Calculated results with some random noise added

We ran approximate HSE06 on a C dopant on an O site neighboring a Ca dopant on an Al site in sapphire (Al2O3) (remark: the host may rearrange around C_O–Ca_Al(+2); the host may rearrange around C_O–Ca_Al(+3)) and found that its transition level above valence band (+3/+2) is 2.43 eV.
When a C dopant on an O site neighboring a Ti dopant on a Hf site in o-HfO2 (Pca21, No. 29) is calculated with approximate HSE06, the transition level above valence band (+2/-2) is 3.16 eV.
When a C dopant on an O site neighboring a Sn dopant on a Si site in alpha-quartz O2Si (P3221, No. 154) is calculated with approximate HSE06 (remark: C_O–Sn_Si(+3) may not be converged; C_O–Sn_Si(+2) may not be converged; the host may rearrange around C_O–Sn_Si(+2)), the transition level above valence band (+3/+2) is -0.04 eV.